Estimates from a network trained on simulations for real and hypothetical materials:

Au3Ir2AgSr8 (P2_1) by ML-DFT (r2SCAN) -> total solar absorptance of an opaque surface 46.0 %
TiYSr2O6 (Fm-3m) by ML-DFT (r2SCAN) -> root-mean-square Fermi velocity 2.05 ×10⁵ m/s
Zn0.375Cd0.375Mg0.25Se/In0.4375Ga0.5625As on In0.5Al0.5As(001) by ML-HSE06+SOC -> predicted band gap of the second layer 0.65 eV
Ta2LaY3O8 (Amm2) by ML-r2SCAN+U -> hydrostatic bulk modulus 166 GPa